Learned estimates of DFT results for known or invented materials

Calculations on YFeOSe2 (space group P4/nmm) with ML-DFT (r2SCAN) yield a valence-band hole effective mass of 0.6 m_0.
Calculations on Cl on O's site in CaMoO4 (space group I41/a) with ML-hybrid DFT (HSE06) (remark: further charges may be stable) yield a (0/+) defect level above the top of the valence band of 3.2 eV.
Calculations on a tetragonal CsAuCl3 (001)/hexagonal MoSe2 (0001) junction with ML-r²SCAN+rVV10 with HSE06 band edges yield a valence band offset (film relative to the substrate) of 0.1 eV.
Calculations on a-B–Sr–Si–O (23.2 at.% B, 12.9 at.% Sr, 5.4 at.% Si and 58.5 at.% O) with ML-r²SCAN+rVV10 (remark: a learned potential made the glass) yield a formation energy relative to the pure elements of -2.9 eV per atom.
With ML-DFT (r2SCAN), we obtain for the bismuth gallium oxide BiGaO3 (space group Pnma) a rigidity modulus of 78 GPa.
Calculations on the (001) surface plane of intermetallic Mg5Hg2Hf (space group I4/mcm) with ML-DFT (r2SCAN) yield a work function φ of 3.7 eV.
Calculations on the (010) surface of Sr7Zr3N2 (space group Cmmm) with ML-DFT (r2SCAN) yield a surface energy γ of 0.4 J m⁻².
With ML-HSE06 + SOC, we obtain for GaAs0.75Sb0.25/Hg0.125Cd0.875S0.6875Se0.3125 on GaP(001) (remark: this method failed a lab check) a valence band offset (first layer relative to the second layer) of 1.4 eV.